Values estimated by a neural network for real and hypothetical materials:

Ir4AlB3 (space group Pmmm, no. 47) by ML-DFT (r2SCAN) -> phonon-limited resistivity at 300 K 16.8 μΩ cm
Au(111) on Al-ended Ti2AlC(0001) (211 MAX structure) by ML-r2SCAN+rVV10 (remark: this method failed a lab check) -> work of separation 2.97 J/m²
Ni(111) on Ga-ended Ti2GaC(0001) (211 MAX structure) by ML-r2SCAN+rVV10 (remark: this method failed a lab check) -> work of separation 3.97 J/m²
Zr2Se3 (space group C2/c) by ML-DFT (r2SCAN) -> bulk modulus 72 GPa